compound & symmetry & functional & remark & result \\
\hline
Hf$_{3}$Pd on top of SiO$_{2}$ & - & ML-DFT-r2SCAN & a learned potential made the glass & unrelaxed W$_{sep}$ 2.84 J m⁻² \\
CaZnF$_{4}$(001) on hexagonal CdSe(10$\bar{1}$0) & - & ML-r2SCAN+rVV10 & this method failed a lab check & work of separation (WoS) 0.49 J m⁻² \\
InGa3Si2S8 & Cc & ML-r2SCAN+rVV10 & - & m$_{e}$* 1.17 m0 \\
Cs$_{2}$Mg$_{2}$RhSb$_{3}$O$_{12}$ & P$\bar{1}$ & ML-r2SCANh & - & ΔH$_{f}$ -1.85 eV per atom \\